crystal, space group, system, functional, result
Cu4CdGeSn2S8, P-42m, -, ML-r2SCAN meta-GGA, phonon free energy Fph(298 K) -18 meV/atom
LaVO4, P6222, at 300 K, ML-r2SCAN meta-GGA, lattice thermal diffusivity (D_lat) 1.79 mm²/s
Au2GeW, "P21/m, no. 11", -, ML-r2SCAN+rVV10, lowest principal unscreened plasma frequency 3.11 eV
Ba3Sn2O9, R-3c, -, ML-r2SCAN meta-GGA, electron effective mass along the c axis 3.3 m_e
Si2BiAuS6, Fdd2, -, ML-GW (G0W0@r2SCAN), estimated direct band gap with SOC 2.41 eV
Am2ScGeO8, "Pmmm, no. 47", -, ML-r2SCAN meta-GGA, imaginary part of the dielectric constant at a wavelength of 633 nm 1.4
Ga8Cu4Si3Pd3Au4, "R3m, no. 160", -, ML-r2SCAN meta-GGA, minimum plasma frequency 4.50 eV
Ti3Sn2N, "Immm, no. 71", -, ML-r2SCAN meta-GGA, transverse elastic wave velocity vt 2.70 km s⁻¹
Cs3AlP2, "P21/c, no. 14", -, ML-r2SCAN+rVV10 shifted to the HSE06 gap, estimated absorption onset relative to the band gap 0.347 eV
KNa2AuO2, "Pnnm, no. 58", -, ML-r2SCAN meta-GGA, highest LO frequency of the IR-active modes 630 cm^-1
Ac2YAlC2, "C2/c, no. 15", -, ML-r2SCAN meta-GGA, largest frequency gap in the phonon band structure 94 cm^-1
Nb4IrSr3, "P4/mmm, no. 123", -, ML-r2SCAN meta-GGA, intensity reflection coefficient at 650 nm 51.5 %